compound  symmetry  case  method  remark  result
GdAlS3  Pna2_1  temperature: 300 K  ML-r2SCAN  -  phonon frequency below which 90% of the heat is carried 125 cm^-1
UFe2B2  I4/mmm  -  ML-r2SCAN  -  solar absorptance of an opaque sample 40.8 %
Fe2RhIn  F-43m  -  ML-r2SCAN  -  imaginary part of the dielectric constant at a wavelength of 633 nm 20.8
Mg2CdSe3  Cc  Cu_Mg defect, in the growth environment that most promotes this defect  ML-r²SCAN+rVV10 with HSE06 band edges  further charges may be stable  formation energy E_f of the defect with charge 0 for a Fermi level at the top of the valence band 0.75 eV